Learned estimates of DFT results for possibly hypothetical materials

(101̄)-oriented Mg₂ZrScVO₈ surface (space group C2, no. 5), from the bulk band edges
functional: ML-r2SCAN meta-GGA
ionization energy: 7.1 eV

SrZrO₃/Bi₀.₅La₀.₅GaO₃ interface (substrate: YInO₃(001))
functional: an ML model of a dielectric-dependent hybrid+SOC
remark: this method failed a lab check
CBM of La₀.₅Bi₀.₅GaO₃ relative to SrZrO₃: -0.8 eV

monolayer MoSi₂N₄ in contact with Tl(0001)
functional: ML-r2SCAN+rVV10
ideal work of separation (unrelaxed): 0.3 J m-2

CoSi in contact with AlGaN₂(0001)
functional: ML-r2SCAN with HSE06 band edges
remark: this method failed a lab check
barrier height Φ_Bn: 1.7 eV

AgHg2BS4 (space group Pmn21), (110) surface
functional: ML-r2SCAN+rVV10
ionization energy: 5.9 eV

Ba₂Pt₆BP (space group R3̄m, no. 166), vacancy-mediated Pt self-diffusion, path: the easiest
functional: ML-r2SCAN on a learned potential's paths
migration barrier E_m: 1.5 eV

Mg₂P₂Se₆ (space group R3̄, no. 148), Br_Se
functional: ML-r2SCAN+rVV10 with HSE06 band edges
remark: further charges may be stable
(0/+) donor level above the valence band: 1.3 eV

(105)-oriented Fe₂MnGa surface (space group I4/mmm, no. 139)
functional: ML-RPBE
DFT (RPBE) adsorption energy for H*: -0.7 eV